Estimates, from a fitted model

Table. ML-estimated coefficient of thermal conductivity [W/(cm K)].
Cu₀.₀₁Bi₂Se₁.₉Te₀.₁S: 0.0069
CaSeO2: 0.0290
PbBr0.3I1.7: 0.00436
SbPS₃: 0.0134
NbFe1.092Be0.3Te3: 0.0159
Hf3AlBrO7: 0.0268
Cr2V0.9Nb0.1Te4: 0.0158
ZnGeSb₂: 0.074
YbRe2C9O9: 0.0433
Sc₀.₀₅In₀.₉₅N (scandium indium nitride): 0.350
BeAl₁.₉₆Cr₀.₀₄O₄ (beryllium aluminum chromium oxide): 0.252
Li₂HfWO₆ (lithium hafnium tungsten oxide) (R3, #146): 0.0333
LuAgS₂ (lutetium silver sulfide) (I4₁/amd, #141): 0.0144
MgSb₂P: 0.0258
Ba₂La₀.₀₀₁F (barium lanthanum fluoride): 0.123
LaFeMgO₄ (lanthanum iron magnesium oxide): 0.0471